Provenance: each value below was estimated by a machine-learned model emulating the named method, and none was calculated or measured. Some random noise has been added.

As for one W atom in place of a host Ga atom directly beside substitutional Si on the P site in GaP (F-43m), the pair binding strength (energy by which the neutral pair lies below its separate neutral constituents) with surrogate HSE06 comes out at 0.45 eV.
Surrogate HSE06 predicts the neutral-pair binding energy for As occupying one Al site next to the N_O substitutional defect in θ-Al2O3 to be 5.08 eV.
Our surrogate HSE06 estimate of the defect-defect binding energy for the nearest-neighbour configuration of one Re atom in place of a host Si atom and the F-on-C substitution in 3C-SiC (remark: all defects neutral) is about 2.44 eV.
Density functional theory with surrogate HSE06 puts the defect-defect binding energy for the Sb_As substitutional defect in the first coordination shell of a vacancy on the As sublattice in GaAs (F-43m) (remark: all defects neutral) at about 0.7 eV.
The short answer is that the surrogate HSE06 pair binding energy for a defect pair in cubic BN with a single La atom replacing B next to the Zr interstitial (remark: all defects neutral) is -0.28 eV.
According to surrogate HSE06, the defect-pair binding energy for an interstitial Ni atom directly beside Cl at a site normally held by As in GaAs (F-43m) (remark: all defects neutral) equals about 0.6 eV.
Note on a pair of adjacent defects in TiO2 (P42/mnm) comprising Mn on the Ti sublattice and Te on the O sublattice: defect binding energy (pair and separate parts all uncharged, positive means bound) with surrogate HSE06 is about 1.3 eV.
This section concerns the first-neighbour pair formed by the Ag adatom and the As_S substitutional defect in monolayer MoS2, whose pair binding energy (energy of the isolated neutral defects minus that of the neutral pair) in surrogate HSE06 is about 2.0 eV.
Applied to one Si atom in place of a host S atom with an extra Na atom on the monolayer as its nearest neighbour in monolayer MoS2, surrogate HSE06 gives the binding energy (separated minus paired, all defects neutral) as about 2.12 eV.
The value we adopt for the surrogate HSE06 pair dissociation energy (energy needed to split the neutral pair into isolated neutral defects) of a pair of adjacent defects in BAs comprising Ti occupying one B site and C on the B sublattice is about 0.98 eV.
With surrogate HSE06, the pair binding energy (neutral charge states, negative if unbound) for the first-neighbour pair formed by an extra O atom between lattice sites and the Ti_i defect in bulk 2H-WSe2 is about 2.4 eV.
For a system consisting of a defect pair in WS2 (P63/mmc) with Mo at an interstitial site next to Te substituting for S (remark: all defects neutral), the surrogate HSE06 pairwise binding energy is about 1.8 eV.
